Output of a DFT surrogate for known or invented materials (not simulated directly):

CH4V3O7 [P-1] by ML-r2SCAN+U+rVV10 and HSE06 -> static dielectric constant 9.6
LiMn2W3O13 [P-3] by ML-r2SCAN+U and HSE06 -> static dielectric constant 15.1